ML estimates (not calculations).

[ML-r2SCAN+rVV10] NaAs4S3Cl (space group Pbcm): hole mass = 1.73 m_e
[ML-r2SCAN with HSE06's shift] amorphous Ge32Te46Se22 (remark: a learned potential made the glass; this method failed a lab check): estimated Tauc gap = 0.72 eV
[ML-DFT (r2SCAN)] FrOH·H2O (space group Amm2), Fr and H on each other's sites, charge: 0: energy to exchange two nearby atoms = 3.02 eV
[ML-DFT-PBEsol] KNpO4 (space group P21/c), (10-1) surface: surface energy = 0.28 J/m2
[ML-G0W0 with spin-orbit coupling] LaP3O9 (space group C2221): estimated band gap = 9.27 eV
[ML-r2SCAN+rVV10] Fm-3m TiN(100) on Pm-3m YZn(111) (remark: this method failed a lab check): work of separation = 1.89 J/m²
[ML-DFT (r2SCAN)] calcium aluminum oxide (CaAl2O4) (space group Pnma), (121) surface plane: surface energy = 1.56 J/m2
[ML-r2SCAN with HSE06 band edges] CaGaO(AlO3) (space group Ccc2), Ga on Ca's site, in the growth that favours it most (remark: further charges may be stable): formation energy with Fermi level in mid gap = 0.86 eV
[ML-DFT (r2SCAN)] Lu3NbO7 (space group Pbcn): static dielectric constant = 29.6
[ML-DFT (r2SCAN)] NaPO3NH3 (space group P63): estimated band gap = 6.04 eV
[ML-DFT (r2SCAN)] intermetallic MgZrPt4(311) surface (space group F-43m): surface energy = 1.61 J/m2
[ML-r2SCAN+U] AgCoAsO4 (space group I-4): hole mass = 4.7 m_e
[an ML model of a learned potential] amorphous Si29S50Se21: density = 2.09 g/cm³
[ML-r2SCAN with HSE06 band edges] 4H-SiC(0001) contacted by MgY (remark: this method failed a lab check): electron barrier = 1.12 eV
[ML-r2SCAN with hybrid band edges] amorphous Al0.7Ga0.3O1.5 on GaAs (remark: a learned potential made the glass; this method failed a lab check): electron barrier = 1.23 eV
[an ML model of a dielectric-dependent hybrid with spin–orbit coupling] junction between BaHf0.25Ti0.75O3 and BaZr0.5Sn0.5O3, pseudomorphic on SrZr0.5Sn0.5O3(001) (remark: this method failed a lab check): hole barrier from the first layer into the second = 0.61 eV